Surrogate-model predictions

HfMo2 (100)/WS2 (0001) interface | ML-r2SCAN+rVV10 (remark: this method failed a lab check: work of separation) | work of separation per unit area: 1.45 J m⁻²
Ir2P (100)/ZnAs2 (100) interface | ML-r2SCAN+rVV10 (remark: this method failed a lab check: work of separation) | work of separation per unit area: 2.89 J m⁻²
LaSb (100)/CaTe (100) interface | ML-r2SCAN+rVV10 (remark: this method failed a lab check: work of separation) | work of separation per unit area: 1.01 J m⁻²
In (110)/TiGa3 (101) interface | ML-r2SCAN+rVV10 | work of separation per unit area: 1.83 J m⁻²
Nb5Si3 (110)/LiPd (10-10) interface | ML-r2SCAN+rVV10 | work of separation per unit area: 3.5 J m⁻²
Im-3m Fe(100) on I4/mmm Pt2Si(100) | ML-r2SCAN+rVV10 | work of separation per unit area: 3.7 J m⁻²
ScPd3 (111)/CaS (100) interface | ML-r2SCAN+rVV10 (remark: this method failed a lab check: work of separation) | work of separation per unit area: 1.16 J m⁻²
NbAs (001)/CoGa (111) interface | ML-r2SCAN+rVV10 | work of separation per unit area: 5.06 J m⁻²
Gd2Sn2O7 (110)/GaP (110) interface | ML-r2SCAN+rVV10 | work of separation per unit area: 0.94 J m⁻²
BaSrTi2O6 (110) [perovskite (100)]/NaLuS2 (10-14) interface | ML-r2SCAN+rVV10 | work of separation per unit area: 1.69 J m⁻²
YAg (110)/PtCoO2 (01-12) interface | ML-r2SCAN+rVV10 | work of separation per unit area: 3.31 J m⁻²
Cu2SnTe3 (101)/TaN (11-20) (P-6m2) interface | ML-r2SCAN+rVV10 | work of separation per unit area: 1.97 J m⁻²